stack with a mixed oxide of tantalum (50%) and thallium (50%) between amorphous SiO2 and amorphous HfO2
functional: ML-r2SCAN meta-GGA
remark: a learned potential made the glass; this method failed a lab check; the HfO2 is largely crystalline
V_th shift: -0.667 V